In7GaSe4S16 (space group P1), (1-12) surface; ML-r2SCAN meta-GGA; ionization energy: 5.81 eV
Cs₂PaO₄ (space group I4/mmm), neutral protactinium monovacancy, Pa-rich growth conditions; ML-r2SCAN meta-GGA; formation energy: 13.54 eV
CdIn4P4Se (space group R3m), Li on Cd's site, in the growth that favours it most; ML-r2SCAN+rVV10 with HSE06 band edges (remark: further charges may be stable); midgap formation energy: 0.61 eV
La5YGa2 (space group Pbam), (201) surface; ML-r2SCAN meta-GGA; electron work function: 2.99 eV
Zr2Cd3TeO10 (space group R-3c); ML-r2SCAN meta-GGA; ΔEf: -2.12 eV/atom
Ba₂GaNbS₆ (space group Fm3̄m), niobium on the gallium site; ML-HSE06 hybrid DFT (remark: further charges may be stable); (0/-) thermodynamic transition level above the valence band edge: 1.10 eV
cubic boron arsenide (110)/rhombohedral strontium nitride iodide (101̄4) junction; ML-r2SCAN+rVV10 with HSE06 band edges; band offset VBM(film) − VBM(substrate): -0.16 eV
interface of Si₁₋ₓGeₓ (x = 0.125) with silicon on a (001) Al₀.₀₆₂₅Ga₀.₉₃₇₅As substrate; ML-HSE06 with spin–orbit coupling (remark: this method failed a lab check); band offset VBM(first layer) − VBM(second layer): 0.07 eV
PdCu₂Te (space group I4/mmm); ML-r2SCAN meta-GGA; bulk modulus B0: 55 GPa
Ti(SeO3)2 (space group P21/c), interstitial Li; ML-r2SCAN with HSE06 band edges (remark: further charges may be stable); (+/0) thermodynamic transition level above the valence band edge: 3.44 eV
HfRh/CdZnTe₂ (110); ML-r2SCAN meta-GGA; areal energy density of the interface: 0.45 J m-2
NaYSiSe₄ (space group P2₁/c); ML-HSE06 hybrid DFT; static k value: 10.8
Nb2CuSi2 (space group Immm), (001) surface; ML-r2SCAN meta-GGA; DFT-r2SCAN adsorption energy of atomic fluorine: -1.47 eV
Cu₂HgSnSe₂S₂ (space group Fmm2), diffusion of interstitial sulfur, path: the easiest; ML-HSE06 on a learned potential's paths; diffusion energy barrier: 0.47 eV
ordered Rb₁.₅Na₀.₅VO₄ (space group P3̄m1); ML-r2SCAN+U; average electron effective mass: 7.6 m0
amorphous Mg48Al41As11 oxide; ML-r2SCAN meta-GGA (remark: a learned potential made the glass); estimated bandgap energy with band tails included: 3.59 eV
CsBaTiTaO6 (space group Cmc21); ML-r2SCAN meta-GGA (remark: without LO-TO splitting); highest optical phonon frequency at Γ: 869 cm⁻¹
Ca₃O₂At₂ (space group C2/m); ML-r2SCAN+rVV10; average electron effective mass: 0.39 m0
BaRaSrHgSe₂ (space group P1̄); ML-HSEsol; static k value: 14.7
Hf₉Te₂ (space group Pbam), Te_Hf + Hf_Te antisite pair, charge: 0; ML-r2SCAN meta-GGA; total energy change on exchanging the positions of two nearby atoms: 1.89 eV
Ba3Mn2RuO9 (space group R3m); ML-r2SCAN+U (remark: without LO-TO splitting); highest optical phonon frequency at Γ: 731 cm⁻¹
LiTi₂(VO₄)₃ (space group R3̄c); ML-r2SCAN meta-GGA; rigidity modulus: 37.5 GPa
MgZn₂Ga₃ (space group P6/mmm); ML-r2SCAN meta-GGA; intraband plasma frequency: 8.39 eV
ZrZnGa (space group I4/m); ML-r2SCAN meta-GGA; bulk modulus B0: 117 GPa
P-3m1 CaO2H2(0001) on P63/m Ba4Ta2O9(0001); ML-r2SCAN+rVV10 with HSE06 band edges; band offset VBM(film) − VBM(substrate): -1.39 eV
Fe(110) on PdCoO2(01−12) (delafossite structure); ML-r2SCAN+rVV10 (remark: this method failed a lab check); separation work: 3.14 J m-2
CaAlO(BO₃) (space group Ccc2), substitutional lithium on the calcium site; ML-HSE06 hybrid DFT (remark: further charges may be stable); (0/-) thermodynamic transition level above the valence band edge: 1.30 eV
Ta(110) on BaF2(111) (fluorite structure); ML-r2SCAN+rVV10 (remark: this method failed a lab check); separation work: 0.71 J m-2
Mg4Sb2O9 (space group P-3c1), interstitial Mg; an ML model of the study of a defect (r2SCAN, against HSE06's band edges) (remark: further charges may be stable); defect formation energy for a midgap Fermi level, minimized over the allowed atomic chemical potentials: 0.92 eV
Np7TcBr12 (space group P-1); ML-r2SCAN+rVV10; mh: 5.4 m0
amorphous Se67Y23Sr10 oxynitride with 31% N; ML-r2SCAN meta-GGA (remark: a learned potential made the glass); estimated bandgap energy with band tails included: 2.51 eV
TiPt₁₅Cu₁₄H₁₆ (space group P4), (100) surface; ML-RPBE; energy of oxygen adsorption with the revised Perdew–Burke–Ernzerhof (RPBE) functional: -0.13 eV